Machine-learning estimates, not calculations

* α-Al2O3, nearest-neighbor pair of a Nb_Al substitution and Li at an Al site: estimated HSE06 (remark: shallow levels aren't counted) position of the 0/-1 level above the VBM 4.72 eV